# Machine-learning estimates for materials that may not exist (not calculations)

- orthorhombic BaCaSn [Pnma, No. 62], temperature: 300: ML-r2SCAN mean κ_lat at room temperature with no phonon–isotope scattering (r2SCAN phonon BTE) 1.68 W/mK